1L GaSe supported on PtTe was studied in ML-r²SCAN+rVV10, where its work of adhesion W_adh for rigid separation equals 0.3 J/m^2.

Within ML-r²SCAN+rVV10, monolayer GaTe on Y(0001) is found to have a work of adhesion W_adh for rigid separation of 3.0 J/m^2.